Calculated results with some random noise added

1. baddeleyite-type hafnium dioxide, Sr–Al defect pair (Sr_Hf–Al_Hf): approximate HSE06 (remark: the host may rearrange around Al_Hf–Sr_Hf(-1); the host may rearrange around Sr_Hf(0)) complex binding energy for Al_Hf⁻ + Sr_Hf⁰ → (Al_Hf–Sr_Hf)⁻ (positive means attraction) 1.87 eV